HfP4O12 (C2/c); ML-DFT-r2SCAN; elastic constant (C33) 102 GPa
Nb2Ge2Bi3Au (P63/mcm); ML-DFT-r2SCAN; elastic constant (C33) 124 GPa
In4Sn3O12 (P1); ML-DFT-r2SCAN; elastic constant (C33) 273 GPa
Sr2Pt3AgAs4 (Pmna); ML-DFT-r2SCAN; elastic constant (C33) 156 GPa
Al9Ni2Ag6Ge (P2/m); ML-DFT-r2SCAN; elastic constant (C33) 166 GPa
SrAsF7 (P-1); ML-DFT-r2SCAN; elastic constant (C33) 58 GPa
Ba2Sr2CaS5 (Pbam); ML-r2SCAN+rVV10; elastic constant (C33) 89 GPa
RhPd5Ge6 (Cmmm); ML-DFT-r2SCAN; elastic constant (C33) 194 GPa
Ta3Mn5NbAl (P63/m); ML-DFT-r2SCAN; elastic constant (C33) 303 GPa
HfSbMg4 (C2/m); ML-r2SCAN+rVV10; elastic constant (C33) 103 GPa
CaAu8 (I4/mmm); ML-DFT-r2SCAN; elastic constant (C33) 142 GPa
Cs2Cu3Se (P4mm); ML-DFT-r2SCAN; elastic constant (C33) 34 GPa
Sc2FeIr4Ga3 (P-4m2); ML-DFT-r2SCAN; elastic constant (C33) 243 GPa
AlGa2Fe2Si3Ru (I4mm); ML-DFT-r2SCAN; elastic constant (C33) 326 GPa
K4UO2(AsO4)2 (P42/nmc); ML-DFT-r2SCAN; elastic constant (C33) 72 GPa
Hf4CoRh (I422); ML-DFT-r2SCAN; elastic constant (C33) 205 GPa